Approximate values: calculated results with some random noise added.

With exchange and correlation described by approximate r²SCAN, the dopant segregation energy (interface minus Si bulk) for F as an interstitial at the interface of Si0.75Ge0.25 on Si(001) (0.84×10¹⁴ per cm²) (remark: the alloy is an ordered stand-in) is about -0.07 eV.
The approximate HSE value of the change in band lineup (In0.25Ga0.75As minus GaAs) for Sb_As at the In0.25Ga0.75As/GaAs(001) interface (1.56 × 10¹⁴ atoms per square centimeter) is about 0.00 eV.
The approximate HSE functional places the (+1/0) donor level below the conduction band for Zn on Y's site in cubic Y2O3 (Ia-3) (remark: the host may rearrange around Zn_Y(+1)) at about 4.58 eV.
Turning to Ag(001) on PbO(001) (litharge structure), the approximate r2SCAN+rVV10 with HSE06 band edges Schottky barrier to the conduction band amounts to about 0.84 eV.
The approximate r²SCAN E_seg (relative to bulk GaAs) for the Zn-on-Al or Zn-on-Ga substitutional defect at the interface of Al0.5Ga0.5As on (001) GaAs (0.78 × 10¹⁴ atoms per square centimeter) is 0.09 eV.
Checked the approximate HSE migration barrier along [0 0 1] for nickel hopping between interstitial positions in zircon-type HfSiO4 (I4_1/amd, neutral charge state) and got 0.25 eV.
For a zirconium vacancy neighboring a fluorine-for-oxygen substitution in ordered Hf0.5Zr0.5O2 (Pc, alloy in an ordered configuration) (remark: F_O–v_Zr can rearrange into a lower defect), the approximate HSE metastable (-2/-3) triple acceptor level below the conduction band is about 4.29 eV.
Approximate HSE predicts the binding energy Eb for Fe_{Ga}^0 + Zn_{Ga}^0 -> (Fe_{Ga}–Zn_{Ga})^0 (isolated defects minus complex) for Fe on Ga's site next to Zn on Ga's site in β-Ga2O3 (C2/m) to be 0.30 eV.
The approximate HSE result for the binding energy Eb for neutral pair from neutral constituents (isolated defects minus complex) of a sulfur-for-arsenic substitution neighboring a gallium-on-arsenic antisite in zinc blende GaAs is about 1.3 eV.
When monolayer BN stacked on monolayer PbI2 is treated with approximate r2SCAN+rVV10 with HSE06 band edges, the conduction band offset Ec(BN) − Ec(PbI2) is 2.9 eV.
This section concerns C on Al's site next to Ca on Al's site in alpha-Al2O3 (R-3c) (remark: the host may rearrange around C_Al–Ca_Al(+2)), whose (+3/+2) triple donor level above the valence band in approximate PBE0 is about 0.55 eV.
Estimated dopant segregation energy (interface minus Si bulk) for interfacial H_i in Si0.75Ge0.25/Si(110) (0.6 × 10¹⁴ atoms per square centimeter) (remark: the alloy is an ordered stand-in) (approximate r²SCAN): 0.02 eV.
In approximate HSE06+SOC, the conduction band offset Ec(Al0.5625Ga0.4375As) − Ec(In0.5625Ga0.4375As0.125P0.875) associated with In0.5625Ga0.4375As0.125P0.875/Al0.5625Ga0.4375As on GaAs(001) is 0.2 eV.
